Output of a DFT surrogate for known or invented materials (not simulated directly)

Q: What does ML-DFT (r2SCAN) give for ZnAl₂Se₃S [P1] (at 300 K)?
A: The isotopically pure lattice thermal conductivity is 10.4 W/(m K).

Q: What does ML-r²SCAN+rVV10 with HSE06 band edges give for an ε-GaSe (0001)/wurtz-kesterite Ag₂ZnSiS₄ (010) stack?
A: The valence offset (film less substrate) is 1.16 eV.